Output of a DFT surrogate for real and hypothetical materials (not calculations).

[ML-HSE06 + SOC] AlSb/Al0.5Ga0.5As0.5Sb0.5 heterojunction, strained to GaSb (001): predicted second layer's gap = 0.93 eV